Machine-learning estimates, not calculations

[estimated r2SCAN+rVV10] YSe(100) deposited on Ca(111): work of separation W_sep = 0.83 J/m2